Values estimated by a neural network for possibly hypothetical materials:

A neutral missing N atom (VN) in TiCa₄N₄ (Cmcm, orthorhombic) (N-rich) was studied in ML-r2SCAN, where its formation energy equals 3.52 eV.
the cubic HfO₂(110)/Li₂CN₂(101) heterojunction was studied in ML-r2SCAN+rVV10 with HSE06 band edges, where its valence-band edge of HfO₂ above that of Li₂CN₂ equals -0.87 eV.
Ta3Ti12MoN24 (P-31m) was studied in ML-PBEsol, where its E_form equals -1.31 eV/atom.
GaInAsSe₂ (P1, triclinic) was studied in ML-r2SCAN+D4, where its shear elastic modulus equals 17.2 GPa.
Within ML-r2SCAN+U, the Bi₂SrO₄(021) surface (Pmc2₁, orthorhombic) is found to have an ionization potential of 4.94 eV.
N₂H₈RuI₆ (Fm3̄m, cubic) was studied in ML-HSE06, where its predicted band gap equals 1.20 eV.
Within ML-r2SCAN, Y16CrAl47 (I4/mmm) is found to have a shear elastic modulus of 66 GPa.
Nb₄Ti₂Sr₇O₂₁ (R3̄m, rhombohedral) (at 300 K) was studied in ML-r2SCAN, where its monoisotopic lattice thermal conductivity equals 2.55 W m-1 K-1.
a-GeSbTe (atomic ratio Ge:Sb:Te = 41:34:25) was studied in ML-r2SCAN+rVV10 (remark: a learned potential made the glass), where its Young's modulus E equals 37.1 GPa.
Zr8Tc3C3N5 (I4/mmm) was studied in ML-PBEsol, where its electrical resistivity at 300 K equals 23.5 uOhm cm.
Within ML-r2SCAN, the Al host with B solute at T = 700 K is found to have a free energy of grain boundary segregation of -0.78 eV.
NiAl(110) on BeO(10−10) (wurtzite structure) was studied in ML-r2SCAN+rVV10 with HSE06 band edges, where its Φ_Bn equals 5.12 eV.